Estimated by a model fitted to DFT

Ce (111) bonded to Ta$_{2}$B (101) / surrogate r2SCAN+rVV10 (remark: this method has passed no lab check, and failed one on pairs that react) / work of interfacial separation per unit area: 3.6 J m⁻²